Estimates from a network trained on simulations for possibly hypothetical materials (not simulated directly)

When NbP2S8 [P-4n2] is calculated with ML-r²SCAN, the static permittivity is 5.65. We ran ML-r²SCAN+rVV10 with HSE06 band edges on fcc Rh(100) on top of olivine-type BeAl2O4(100) (remark: this method failed a lab check) and found that its electron barrier is 5.13 eV. When monoclinic Nb2O5(100) covered by trigonal Nd2O2S(0001) is calculated with ML-r²SCAN+rVV10 with HSE06 band edges (remark: 4f levels left out), the valence offset (film less substrate) is 1.43 eV. When the (100) surface plane of Li4ZrBeNb4H4Rh [Cm] is calculated with ML-r²SCAN, the work function is 3.20 eV. We ran ML-r²SCAN on a neutral Sb vacancy in Al5SbTe2 [I-42m] (Sb-rich) and found that its defect formation energy is 3.47 eV. When Pnma GeS(001) on P212121 BaGeO3(001) is calculated with ML-r²SCAN+rVV10 with HSE06 band edges, the valence offset (film less substrate) is 2.98 eV. We ran ML-r²SCAN+rVV10 on P63/mmc TaS2(0001) on F-43m CuI(100) (remark: this method failed a lab check) and found that its work of separation is 0.44 J/m². We ran ML-r²SCAN on Ca3Sn2O7 [Cmc21] and found that its electronic permittivity by r2SCAN is 3.71.